Surrogate-model predictions

Crystal  Space group  Case  Theory  Remark  Result
wurtzite GaN  P63mc  As on N's site next to interstitial vanadium (V, which isn't a vacancy)  estimated HSE06  shallow levels aren't counted  (2+/+) charge transition level above the VBM 2.08 eV
wurtzite zinc oxide  -  Ga_O–V_Zn  ML-estimated HSE06  -  pairing energy (positive means attraction) for neutral pair from neutral constituents 5.92 eV
zinc-blende indium phosphide  -  S_P–O_i  estimated HSE06  -  pairing energy (positive means attraction) for neutral pair from neutral constituents 0.14 eV
diamond-cubic germanium  -  Pt_Ge–Sn_Ge  ML-predicted HSE06  -  pairing energy (positive means attraction) for (Pt_Ge–Sn_Ge) (q = 0) from Pt_Ge (q = 0) + Sn_Ge (q = 0) 0.18 eV